| compound | symmetry | theory | predicted E_g [eV] |
|---|---|---|---|
| mercury gold aluminum sulfide Hg2AuAlS4 | I-42m | ML-G0W0 with spin-orbit coupling | 0.95 |
| Ca2OSe | C2/m | ML-HSE06 hybrid DFT | 3.42 |
| francium gadolinium selenide FrGdSe2 | R-3m | ML-HSE06 hybrid DFT | 2.62 |
| Rb6Ca2Si8AsAu3 | P-3 | ML-evGW0 | 1.46 |
| barium yttrium sulfide Ba2YS3 | C2/m | ML-HSE06 hybrid DFT | 0.00 |
| BaMo2O5(SeO3)2 | Cmc2_1 | ML-HSE06 hybrid DFT | 3.84 |
| sodium lithium cerium selenide NaLiCeSe3 | P2_1/m | ML-HSE06+D3 | 1.72 |
| barium indium hydride BaInH5 | Cmcm | ML-HSE06 hybrid DFT | 2.90 |
| strontium tin bismuth fluoride Sr2SnBi3F13 | P-6m2 | ML-HSE06 hybrid DFT | 3.33 |
| Sc7Fe2Te2 | Imm2 | ML-HSE06 hybrid DFT | 0.00 |
| Ce2NbV4GaFe2O20 | C2/c | ML-HSE06 hybrid DFT | 1.58 |
| Al6Zn5Ge3Sb2P14 | P-1 | ML-HSE06+D3 | 0.92 |
| CaRb2SnGeTe4 | Cm | ML-HSE06 hybrid DFT | 1.16 |
| Hg3O(NO3)N | P3m1 | ML-HSE06 hybrid DFT | 2.37 |
| AgCuGaO3 | R3m | ML-HSE06 hybrid DFT | 2.05 |
| platinum gallium tin nitride PtGa2SnN4 | Pna2_1 | ML-HSE06 hybrid DFT | 1.07 |
| SrB2O4 | P2_1/c | ML-GW (G₀W₀@r²SCAN) | 9.78 |
| HfZr3Al2B6C3 | I4mm | ML-HSE06 hybrid DFT | 0.00 |
| yttrium uranium oxide YU2O6 | Immm | ML-HSE06 hybrid DFT | 0.90 |
| Sn2Te5Mo3Se | P6_3/mmc | ML-HSE06 with spin-orbit coupling | 0.48 |
| Na3Tc2O8F | Pnma | ML-HSE06 hybrid DFT | 4.93 |
| cesium strontium indium telluride CsSr2InTe4 | Pnma | ML-HSE06 hybrid DFT | 2.33 |
| Ba5Sr2As3O15 | I4 | ML-HSE06 hybrid DFT | 1.02 |
| Ga4GeAs2Te | I-42m | ML-HSE06 hybrid DFT | 1.13 |